Q: What does ML-DFT (r2SCAN) give for a (10$\bar{1}$1) slab of InAu$_6$Y$_2$ (P$\bar{3}$m1, no. 164)?
A: The work function is 4.31 eV.

Q: What does ML-DFT (r2SCAN) give for RhTc$_4$Ge (Cmmm, no. 65)?
A: The plasma frequency is 4.78 eV.